Rough figures, taken from calculations and perturbed at random.

Within approximate HSE06, the (-/2-) defect level below the bottom of the conduction band for V_P-O_P in zinc-blende GaP (remark: O_P–v_P(-1) can rearrange into a lower defect; the host may rearrange around O_P–v_P(-1); O_P–v_P(-2) can rearrange into a lower defect; O_P–v_P can rearrange into a lower defect) comes to about 0.5 eV.
The Eb (energy released on pairing) for neutral pair from neutral constituents obtained with approximate HSE06 for S_O-Mg_Si in α-quartz SiO2 (remark: the host may rearrange around Mg_Si(0)) is 3.93 eV.
The predicted Eb (energy released on pairing) for neutral pair from neutral constituents for Si_Ga-Ca_Ga in wurtzite GaN, using approximate HSE06, is about 3.0 eV.
We consider Pt_i migration in ordered In0.5Ga0.5As (P-4m2, #115, ordered zinc-blende, +1 charge state, unpaired electrons: 1) (remark: The search reached its limit of time before it had tried every likely hop, so a lower path is likelier than usual), for which the approximate HSE06 energy barrier for migration in at least the [1 -1 0] direction is 0.75 eV.
In the case of Ta_Hf-C_O in HfO2 (Pca2_1, #29) (remark: some electrons of C_O–Ta_Hf(-5) may be the host's own; C_O–Ta_Hf(-5) may not be converged), the metastable (4-/5-) defect level above the top of the valence band from approximate HSE06 is about 5.03 eV.
The segregation energy relative to the bulk for the Sn impurity occupying Si site 3 in the amorphous Ti0.50Si0.50 contact film on Si (sample 14, neighbouring atoms: 7 Ti and 3 Si), according to approximate HSE06 + spin-orbit coupling, is 0.41 eV.
For a system consisting of Si on B's site next to interstitial H in h-BN (P63/mmc), the approximate PBE0 Eb (energy released on pairing) for Si_B⁺ + H_i⁺ -> (Si_B–H_i)²⁺ is about -0.43 eV.
